Surrogate-model predictions

{"formula": "P-6m2 MoC(10-10) deposited on Pm-3m ZrRu(111)", "xc": "ML-estimated r²SCAN+rVV10", "ideal work of separation [J/m²]": 5.06}
{"formula": "Fm-3m Ni(111) deposited on R-3m CaCN2(01-12)", "xc": "ML-estimated r²SCAN+rVV10", "remark": "this method failed a lab check: work of separation", "ideal work of separation [J/m²]": 0.95}
{"formula": "P6_3/mmc Co(10-10) deposited on Fm-3m Ni(100)", "xc": "ML-estimated r²SCAN+rVV10", "ideal work of separation [J/m²]": 4.45}
{"formula": "P6_3/mmc Mg(10-10) deposited on Cmc2_1 Bi2SiO5(110)", "xc": "ML-estimated r²SCAN+rVV10", "remark": "this method failed a lab check: work of separation", "ideal work of separation [J/m²]": 1.92}
{"formula": "Pm-3m BaSnO3(100) deposited on I-4 InPS4(100)", "xc": "ML-estimated r²SCAN+rVV10", "ideal work of separation [J/m²]": 0.31}
{"formula": "Pm-3m HoTl(100) deposited on Cmcm NbB(111)", "xc": "ML-estimated r²SCAN+rVV10", "ideal work of separation [J/m²]": 3.46}
{"formula": "I4/mcm SrS2(112) on Cmc21 BaMgF4(010)", "xc": "ML-estimated r²SCAN+rVV10", "ideal work of separation [J/m²]": 0.9}
{"formula": "P3_121 IrGe4(10-11) deposited on Fm-3m ScN(100)", "xc": "ML-estimated r²SCAN+rVV10", "remark": "this method failed a lab check: work of separation", "ideal work of separation [J/m²]": 1.47}
{"formula": "Pa-3 PdAs2(111) deposited on R-3m PdCoO2(0001)", "xc": "ML-estimated r²SCAN+rVV10", "ideal work of separation [J/m²]": 3.89}
{"formula": "Rh(111)/NaCl(001) (rock salt type) stack", "xc": "ML-estimated r²SCAN+rVV10", "remark": "this method failed a lab check: a work of adhesion's change between two substrates", "ideal work of separation [J/m²]": 0.51}
{"formula": "Sr(111)/CoSi2(111) (fluorite type) stack", "xc": "ML-estimated r²SCAN+rVV10", "remark": "this method has passed no lab check, and failed one on pairs that react", "ideal work of separation [J/m²]": 2.21}
{"formula": "Pnma Pd3B(001) deposited on Fm-3m Al(100)", "xc": "ML-estimated r²SCAN+rVV10", "ideal work of separation [J/m²]": 3.32}
{"formula": "Fm-3m Ca(111) deposited on I4_1/amd Sn(101)", "xc": "ML-estimated r²SCAN+rVV10", "ideal work of separation [J/m²]": 1.78}
{"formula": "I4/mcm TiSb2(112) on Pm-3m Sc3InN(111)", "xc": "ML-estimated r²SCAN+rVV10", "ideal work of separation [J/m²]": 2.48}
{"formula": "P6_3/mmc V2AlC(0001) deposited on Cmcm TlI(001)", "xc": "ML-estimated r²SCAN+rVV10", "remark": "this method failed a lab check: work of separation", "ideal work of separation [J/m²]": 1.46}
{"formula": "Au(001) on Y2Si2O7(110) (thortveitite structure)", "xc": "ML-estimated r²SCAN+rVV10", "remark": "this method failed a lab check: a work of adhesion's change between two substrates", "ideal work of separation [J/m²]": 0.73}